# Properties predicted by machine learning (not first-principles results)

At the ML-r²SCAN+rVV10 with HSE06 band edges level, interstitial O in Rb2NbOCl5 (space group I4mm) (remark: further charges may be stable) shows a charge-state transition level (0/−1) referenced to the VBM of 2.57 eV.